Learned estimates of DFT results for real and hypothetical materials

We ran ML-HSE06 on Li₉La₆Be₆B₁₁O₃₆ (P1̄) and found that its predicted bandgap is 6.5 eV.